Machine-learning estimates, not calculations

wurtzite GaN, N interstitial beside Zr on the Ga site by surrogate HSE06 => binding energy (positive if they attract) (Zr_Ga(+1) + N_i(-1) → Zr_Ga–N_i(0)) 1.51 eV
baddeleyite-type HfO2, Cd on Hf's site next to Re on Hf's site by ML-estimated HSE06 => defect-pair binding energy for Cd_Hf(-2) + Re_Hf(-2) → Cd_Hf–Re_Hf(-4) -0.71 eV
diamond cubic Si, nearest-neighbour configuration of a single Ti atom replacing Si and Ge occupying one Si site by ML-estimated HSE06 => binding energy for Ge_Si(0) + Ti_Si(0) → Ge_Si–Ti_Si(0) 0.08 eV
4H-SiC, Ga_C substitutional defect immediately neighbouring an extra Cl atom between lattice sites by ML-HSE06 => charge-neutral pair binding energy 3.04 eV